TmMn$_{2}$ [Fd$\bar{3}$m] is characterized by an ML-estimated lattice constant a of 0.6274 nm.

SmRh$_{1.97}$Fe$_{0.03}$Ge$_{2}$ [I4/mmm] is characterized by an ML-estimated lattice constant a of 0.4383 nm.